Surrogate-model predictions

surrogate r2SCAN+rVV10 run on Ti3AlC (111) (Pm-3m)/ThRh3 (111) (Pm-3m) interface finished: work per unit area to separate the interface into two free surfaces = 4.85 J/m2
surrogate r2SCAN+rVV10 run on SrZrO3 (100) (Pm-3m)/PtP2 (100) (Pa-3) interface finished: work per unit area to separate the interface into two free surfaces = 1.49 J/m2
surrogate r2SCAN+rVV10 run on AuSn4 (110) (Ccce)/MgB2 (10-11) (P6/mmm) interface finished: work per unit area to separate the interface into two free surfaces = 1.46 J/m2
surrogate r2SCAN+rVV10 run on ZrW2 (100) (Fd-3m)/Sr3BiN (110) (Pm-3m) interface (remark: this method failed a lab check: work of separation) finished: work per unit area to separate the interface into two free surfaces = 1.68 J/m2
surrogate r2SCAN+rVV10 run on P-3m1 Co2AlSi2(01-11) on Fm-3m Au(100) finished: work per unit area to separate the interface into two free surfaces = 2.6 J/m2
surrogate r2SCAN+rVV10 run on Fm-3m Ca(110) on P63/mmc Hf(0001) finished: work per unit area to separate the interface into two free surfaces = 1.74 J/m2
surrogate r2SCAN+rVV10 run on LaRu2 (100) (Fd-3m)/HfSi2 (010) (Cmcm) interface finished: work per unit area to separate the interface into two free surfaces = 4.2 J/m2
surrogate r2SCAN+rVV10 run on Pt2Si (100) (I4/mmm)/PtGe2 (101) (Pnnm) interface finished: work per unit area to separate the interface into two free surfaces = 2.35 J/m2
surrogate r2SCAN+rVV10 run on IrSi (010) (Pnma)/ZrMo2 (111) (Fd-3m) interface finished: work per unit area to separate the interface into two free surfaces = 4.88 J/m2
surrogate r2SCAN+rVV10 run on TaB2 (10-11) (P6/mmm)/ZnRh2O4 (110) (Fd-3m) interface (remark: this method failed a lab check: work of separation) finished: work per unit area to separate the interface into two free surfaces = 3.09 J/m2
surrogate r2SCAN+rVV10 run on Pt (100) (Fm-3m)/Ta2Ni (110) (I4/mcm) interface finished: work per unit area to separate the interface into two free surfaces = 6.22 J/m2
surrogate r2SCAN+rVV10 run on Ta2N (0001) (P-31m)/Ge2ON2 (010) (Cmc21) interface (remark: this method failed a lab check: work of separation) finished: work per unit area to separate the interface into two free surfaces = 4.89 J/m2